# Learned estimates of DFT results for known or invented materials (not first-principles results)

When orthorhombic BeSiS3 (C2221) (at T = 300 K) is calculated with ML-r²SCAN+rVV10, the lattice thermal conductivity without isotope scattering is 23 W m-1 K-1.
When tetragonal Cs2ZnTe2 (P42/mcm) (temperature: 300) is calculated with ML-r²SCAN+rVV10, the average lattice thermal conductivity κ_L at room temperature without isotope scattering (Boltzmann transport equation, r2SCAN) is 0.7 W m-1 K-1.
We ran ML-r2SCAN meta-GGA on tetragonal NaCaCuCl4 (P4122) (temperature: 300) and found that its average lattice thermal conductivity κ_L at room temperature without isotope scattering (Boltzmann transport equation, r2SCAN) is 0.8 W m-1 K-1.
We ran ML-r2SCAN meta-GGA on Sr3Ti2O7 (Fmm2) and found that its average lattice thermal conductivity κ_L at room temperature without isotope scattering (Boltzmann transport equation, r2SCAN) is 4 W m-1 K-1.